Values estimated by a neural network for real and hypothetical materials

At the ML-r²SCAN level, Zr5ScC6 (Pnma) shows a ρ(300 K) of 20.1 μΩ cm. At the ML-HSE06+SOC level, the interface of In0.25Al0.0625Ga0.6875P with Ga0.625Al0.375As grown on GaAs0.75P0.25(001) (remark: this method failed a lab check) shows a valence band offset (In0.25Al0.0625Ga0.6875P relative to Al0.375Ga0.625As) of -0.32 eV.